Machine-learning estimates, not calculations

compound & space group & system & functional & remark & result \\
\hline
diamond-cubic Ge & Fd-3m & complex of an extra Na atom between lattice sites and a single Cr interstitial at nearest-neighbour separation & ML-estimated HSE06 & - & pair binding energy at total charge +2 0 eV \\
wurtzite GaN & P63mc & nearest-neighbor pair of a hafnium atom occupying a gallium site and a Hf_Ga substitution & surrogate HSE06 & shallow levels aren't counted & thermodynamic charge transition level (+2/+1) from the valence band 2.99 eV \\
3C-SiC & - & vacancy-mediated N_Si (V_Si partner) with charge +3 & surrogate r2SCAN & - & migration enthalpy 6.68 eV \\
crystalline InGaZnO4, with Ga and Zn ordered in rows & - & Ge_Zn-Si_Zn complex & surrogate HSE06 & shallow levels aren't counted & +4/+2 level, VBM-referenced 2.84 eV \\